Values estimated by a neural network for possibly hypothetical materials (not simulated directly):

Compound & Space group & Case & Method & Remark & Result \\
\hline
orthorhombic AgCuS(010) grown on orthorhombic AlGaN$_2$(110) [wurtzite (10-10)] & - & - & ML-r2SCAN+rVV10 & - & d$_{min}$ (film–substrate) 2.0 angstrom \\
tetragonal tellurium(IV) oxide & P4$_1$2$_1$2 & Br at the Te position & ML-DD-RSH-CAM & further charges may be stable & (+/0) level's depth below the conduction band minimum 2.7 eV \\
monoclinic SrCuSi$_2$P$_3$ & P2$_1$/m & - & ML-DFT (r2SCAN) & - & vibrational part of the static dielectric constant 6 \\
orthorhombic Ga$_3$NbCr$_8$ & Immm & - & ML-DFT (r2SCAN) & - & estimated band-gap energy (incl. SOC) 0.0 eV \\